Machine-learning estimates, not calculations

crystal & symmetry & case & functional & migration barrier [eV] \\
\hline
anatase TiO₂ & I4₁/amd & Se–vacancy pair moving on the O sublattice, net charge 0 & ML-r2SCAN & 2.75 \\